Neural-network predictions for possibly hypothetical materials (not simulated directly).

ML-r2SCAN+D4 run on CdC₂As₂H₁₀Cl₄ [#14] finished: shear modulus μ = 7 GPa